Task: estimate the ML-r2SCAN+rVV10 result for MgSe (space group I4/m, #87).
Answer: E(VB) − E(VB−1) 0.047 eV

Q: What does ML-r2SCAN give for Y4Ga4Si12NiPd3 (space group Pmma)?
A: The spectral reflectance R(λ) at 550 nm is 53.4 %.

Q: What does ML-r2SCAN+rVV10 give for CdIn$_2$Fe$_2$GeTe$_5$ (space group P$\bar{3}$, #147) (evaluated at temperature T = 300 K)?
A: The heat-capacity-weighted anharmonic phonon linewidth as a percentage of frequency is 3.16.

Task: estimate the ML-r2SCAN result for Zr$_8$Ta$_2$NiC$_2$N$_6$ (space group R$\bar{3}$, #148).
Answer: elastic stiffness constant C$_{11}$ 424 GPa

Task: estimate the ML-r2SCAN result for Mn3Ga5Cu2Ir10 (space group I41md).
Answer: Young's modulus E 265 GPa

Q: What does ML-r2SCAN+rVV10 give for Zn (0001) on a Ti$_2$N (111) substrate (remark: this method failed a lab check)?
A: The W$_{adh}$ (upper limit 2 × metal surface energy) is 1.14 J/m².

Task: estimate the ML-r2SCAN+rVV10 with HSE06 band edges result for the ScPt$_3$ (110)/ZnWO$_4$ (110) interface (remark: this method failed a lab check).
Answer: φ$_{Bp}$ 3.57 eV

Q: What does ML-r2SCAN give for Ca$_3$In$_4$Ge$_4$ (space group I$\bar{4}$3m, #217)?
A: The elastic stiffness constant C$_{44}$ is 14.0 GPa.

Q: What does ML-r2SCAN+rVV10 shifted to the HSE06 gap give for Rb$_2$Y$_2$ZnGa$_2$Pb$_2$Br$_{16}$ (space group I4mm, #107)?
A: The ideal solar cell efficiency η (thickness L = 0.5 μm, direct absorption) is 0.3 %.

Task: estimate the ML-r2SCAN result for Li$_2$BeF$_4$ (space group Pnma, #62).
Answer: dE_g/dP 112 meV/GPa

Task: estimate the ML-r2SCAN shifted to the HSE06 gap result for TmBi$_2$Se$_4$Br (space group P4/mmm, #123).
Answer: ideal solar cell efficiency η (thickness L = 0.5 μm, direct absorption) 20.7 %

Task: estimate the ML-r2SCAN result for AuAl$_2$ (space group P$\bar{3}$m1, #164).
Answer: λ at the reflectance dip 544 nm

Task: estimate the ML-HSE06 result for BaGe$_3$Se$_4$ (space group Pm, #6).
Answer: predicted minimum direct band gap 1.22 eV

Q: What does ML-r2SCAN give for K4Li2AlCo2O9 (space group Cm)?
A: The maximum harvesting FOM (e$_{31}$,f)²/(ε_0ε_r) is 1.27 GPa.

Task: estimate the ML-r2SCAN result for WIr12In3B2 (space group P-4m2).
Answer: Im ε$_{inter}$ at ħω = 0.5 eV 59

Q: What does ML-r2SCAN give for PdTl$_2$ (space group P$\bar{1}$, #2)?
A: The light transmittance τ$_v$ of a 10 nm layer is 23.6 %.